At the ML-r2SCAN+rVV10 level, the (010) surface of As2TeO2 in P21/c shows a VBM depth below vacuum of 5.3 eV.

According to ML-DFT (r2SCAN), the (210) surface of Al3BiAs2O11 in P-1 has a VBM depth below vacuum of 7.3 eV.

At the ML-r2SCAN+rVV10 level, the (101̄1) facet of AsLiMoS in R3m shows a VBM depth below vacuum of 4.0 eV.

According to ML-DFT (r2SCAN), the (010) facet of Cr₂Li₂Se₅Sr in P2/c has a VBM depth below vacuum of 4.7 eV.

According to ML-r2SCAN+rVV10, the (001) facet of CsLiMoS₄ in P4/n has a VBM depth below vacuum of 5.3 eV.

At the ML-DFT (r2SCAN) level, the (101̄) facet of strontium stannate (SrSnO₃) in C2/m shows a VBM depth below vacuum of 5.6 eV.

According to ML-DFT (r2SCAN), the (100) facet of K₂LiS₄V in Fddd has a VBM depth below vacuum of 5.3 eV.

At the ML-r2SCAN+U+rVV10 level, the (110) facet of GaMoO₃ in Ima2 shows a VBM depth below vacuum of 5.3 eV.

According to ML-DFT (r2SCAN), the (111̄) facet of CaGdGeN₃Sr in C2/m has a VBM depth below vacuum of 2.7 eV.

At the ML-DFT (r2SCAN) level, the (111) facet of BaClO₂ in P4̄m2 shows a VBM depth below vacuum of 4.9 eV.

At the ML-r2SCAN+rVV10 level, the (110) facet of beryllium diphosphide (BeP₂) in C2/c shows a VBM depth below vacuum of 5.3 eV.

According to ML-DFT (r2SCAN), the (001) facet of Cs₂HgTe₂ in Ibam has a VBM depth below vacuum of 3.6 eV.

According to ML-DFT (r2SCAN), the (110) facet of BCdS₂ in I4̄2d has a VBM depth below vacuum of 5.6 eV.

According to ML-DFT (r2SCAN), the (11-20) surface of LuScO3 in P63cm has a VBM depth below vacuum of 5.8 eV.

At the ML-DFT (r2SCAN) level, the (0001) surface of La7BiO12 in P3m1 shows a VBM depth below vacuum of 4.5 eV.

At the ML-r2SCAN+U level, the (001) facet of Co₃Mn₃O₁₆Ti₂ in Cm shows a VBM depth below vacuum of 7.3 eV.